Estimates, from a fitted model

Columns: ML-estimated Young's modulus [GPa]; ML-estimated thermal conductivity [W/m·K]; ML-estimated highest phonon frequency [THz]; ML-estimated bulk modulus [GPa]; ML-estimated modulus of rigidity [GPa]
Hf0.08Ti0.92N0.98: 460, 46.7, 18.6, 299, 189
W2B3: 557, 62, 23.8, 357, 232
hexagonal GaFe2 (P63/mmc): 160, 18.4, 8.38, 141, 59
Ag0.86Ge0.14: 77, 51, 4.93, 98, 25.8
cubic Zr4HfO4N (Fm-3m): 270, 14.1, 18.3, 204, 109
Mn6Ni16Ge7: 140, 12.3, 8.01, 146, 50
Ni0.76Cu0.24: 200, 143, 8.76, 174, 74
Ba0.92Ni4Sb10.1Sn1.9: 110, 11.2, 6.60, 77, 42.2
LaScGe: 100, 3.73, 6.89, 63, 38.2
MoB0.97Si0.03: 490, 44.2, 20.4, 309, 194
Nd2Ge2O7: 150, 2.21, 25.3, 133, 56
Mo5GeB2: 360, 22.0, 16.6, 272, 139
TmGa3C3: 260, 8.7, 22.9, 147, 113
Ti0.72Zr0.28B2: 555, 96, 25.9, 243, 251
Er4CrGa12: 130, 15.3, 7.53, 88, 50.0
Ti6AlGeC4: 310, 26.8, 20.5, 166, 134
CeAsPt2N: 160, 2.17, 16.9, 155, 61
FeSiCu: 200, 8.7, 12.1, 153, 76
Cr0.2Mo1.8C: 360, 18.9, 21.5, 307, 141
Ti0.8496Nb0.0354Cr0.112O0.0018: 110, 9.1, 9.44, 108, 40.8
Ta0.85Ti0.15C0.994: 529, 38.7, 20.8, 333, 225
Ta0.86Fe0.14: 220, 17.6, 6.74, 215, 81
Zn0.7Sr0.3O: 130, 3.30, 18.6, 112, 49.4
H3Ge5SeP3: 38, 3.09, 53.0, 22.9, 15.1